# Neural-network predictions for real and hypothetical materials (not simulated directly)

With ML-r2SCAN, we obtain for non-crystalline Sb0.39Te0.31S0.3 (remark: a learned potential made the glass) a static dielectric constant of 36.2.

With ML-r2SCAN, we obtain for non-crystalline silicon yttrium aluminum oxynitride (Y/(Si+Y+Al) = 0.4, Al/(Si+Y+Al) = 0.18, N/(N+O) = 0.2) (remark: a learned potential made the glass) a static dielectric constant of 11.6.

With ML-r2SCAN, we obtain for non-crystalline hafnium niobium oxynitride (Nb/(Hf+Nb) = 0.41, N/(N+O) = 0.2) (remark: a learned potential made the glass) a static dielectric constant of 23.9.

With ML-r2SCAN, we obtain for non-crystalline Zr0.54Ti0.23Hf0.12La0.11O1.94 (remark: a learned potential made the glass) a static dielectric constant of 24.2.

With ML-r2SCAN, we obtain for non-crystalline Na0.39B0.34Si0.27O1.25 (remark: a learned potential made the glass) a static dielectric constant of 5.38.

Calculations on non-crystalline Si0.55Hf0.45O2 with ML-r2SCAN (remark: a learned potential made the glass) yield a static dielectric constant of 8.3.

With ML-r2SCAN, we obtain for amorphous Sn66Mg21Ge13 oxide (remark: a learned potential made the glass) a static dielectric constant of 13.3.

Calculations on amorphous Si73Cu21B6 at 2.877 g/cm³ with ML-r2SCAN (remark: a learned potential made the glass) yield a static dielectric constant of 20.8.

With ML-r2SCAN, we obtain for non-crystalline Ge0.24Sb0.2Se0.56 (remark: a learned potential made the glass) a static dielectric constant of 19.5.

With ML-r2SCAN, we obtain for amorphous P59Fe41 oxynitride with 50% N (remark: a learned potential made the glass) a static dielectric constant of 9.8.

With ML-r2SCAN, we obtain for amorphous Hf51La31Ti18 oxynitride with 58% N (remark: a learned potential made the glass) a static dielectric constant of 26.1.

Calculations on non-crystalline Al0.46Hf0.42Si0.12O1.77 with ML-r2SCAN (remark: a learned potential made the glass) yield a static dielectric constant of 12.0.

Calculations on non-crystalline Ga0.57Sn0.32In0.11Ox with ML-r2SCAN (remark: a learned potential made the glass) yield a static dielectric constant of 13.2.

With ML-r2SCAN, we obtain for non-crystalline W0.55Zr0.45O2.55 (remark: a learned potential made the glass) a static dielectric constant of 13.8.

With ML-r2SCAN, we obtain for non-crystalline Hf0.86Mg0.09La0.05O1.89 (remark: a learned potential made the glass) a static dielectric constant of 19.1.

With ML-r2SCAN, we obtain for non-crystalline Zr0.8K0.2O1.7 (remark: a learned potential made the glass) a static dielectric constant of 19.7.

With ML-r2SCAN, we obtain for non-crystalline Ga0.81Ti0.19O1.59 (remark: a learned potential made the glass) a static dielectric constant of 13.3.

Calculations on non-crystalline Si0.5Mg0.27Hf0.23O1.73 with ML-r2SCAN (remark: a learned potential made the glass) yield a static dielectric constant of 8.3.

With ML-r2SCAN, we obtain for non-crystalline Bi0.69Ba0.31O1.34 (remark: a learned potential made the glass) a static dielectric constant of 17.8.

Calculations on non-crystalline silicon-carbon-hydrogen (46 at.% Si, 44 at.% C and 10 at.% H, mass density 2.586 g cm⁻³) with ML-r2SCAN (remark: a learned potential made the glass) yield a static dielectric constant of 11.2.

With ML-r2SCAN, we obtain for non-crystalline Hf0.58Sc0.26Y0.16O1.79 (remark: a learned potential made the glass) a static dielectric constant of 19.7.

Calculations on non-crystalline Ge0.25Te0.19S0.56 with ML-r2SCAN (remark: a learned potential made the glass) yield a static dielectric constant of 8.4.

With ML-r2SCAN, we obtain for amorphous B80Al20 oxide (remark: a learned potential made the glass) a static dielectric constant of 4.04.

With ML-r2SCAN, we obtain for non-crystalline Ti0.77Mg0.23O1.77 (remark: a learned potential made the glass) a static dielectric constant of 26.2.

With ML-r2SCAN, we obtain for amorphous Si97Ge3 oxide (remark: a learned potential made the glass) a static dielectric constant of 3.77.

Calculations on non-crystalline Ga0.42Sn0.33Zn0.18Si0.07O1.61 with ML-r2SCAN (remark: a learned potential made the glass) yield a static dielectric constant of 12.5.

With ML-r2SCAN, we obtain for amorphous Hf40Al31Ti18Mg11 oxide (remark: a learned potential made the glass) a static dielectric constant of 16.4.

With ML-r2SCAN, we obtain for non-crystalline Ge0.25Si0.56Te0.19 (remark: a learned potential made the glass) a static dielectric constant of 17.1.

With ML-r2SCAN, we obtain for non-crystalline Ta0.44Ge0.24Te0.32 (remark: a learned potential made the glass) a static dielectric constant of 19.9.

Calculations on non-crystalline yttrium silicon oxynitride (Si/(Y+Si) = 0.49, N/(N+O) = 0.29) with ML-r2SCAN (remark: a learned potential made the glass) yield a static dielectric constant of 13.3.

With ML-r2SCAN, we obtain for non-crystalline silicon aluminum oxynitride (Al/(Si+Al) = 0.17, N/(N+O) = 0.39) (remark: a learned potential made the glass) a static dielectric constant of 6.31.

With ML-r2SCAN, we obtain for non-crystalline silicon aluminum yttrium oxynitride (Al/(Si+Al+Y) = 0.3, Y/(Si+Al+Y) = 0.03, N/(N+O) = 0.58) (remark: a learned potential made the glass) a static dielectric constant of 8.3.